{"compound": "trigonal La7Mo4O24SmSr4", "space_group": "P3, trigonal", "method": "ML-r2SCAN+U and HSE06", "static dielectric constant": 25.9}
{"compound": "orthorhombic B2Bi2Mo3Ta", "space_group": "Amm2, orthorhombic", "system": "(001) slab", "method": "ML-BEEF-vdW, on RPBE's structures", "E_ads(O) from BEEF-vdW [eV]": 1.58}
{"compound": "orthorhombic B3Bi4O18Ta2Tb", "space_group": "Pca2_1, orthorhombic", "method": "ML-r2SCAN", "effective hole mass [m₀]": 3.5}
{"compound": "In impurity in Ag at T = 500 K", "method": "ML-r2SCAN", "ΔG_seg (bulk → GB) [eV]": -0.13}